Learned estimates of DFT results for real and hypothetical materials.

Calculations on monoclinic Y4Cu2SnGe4 (yttrium copper tin germanide) [#12] with ML-r2SCAN yield a lateral contraction ratio ν of 0.241.

Calculations on orthorhombic La4PtSe3 (lanthanum platinum selenide) [#65] with ML-r2SCAN+rVV10 yield a lateral contraction ratio ν of 0.306.